Surrogate-model predictions

hexagonal WN(0001)/hexagonal Re(0001) junction / estimated r2SCAN+rVV10 / work of separation 7.96 J/m²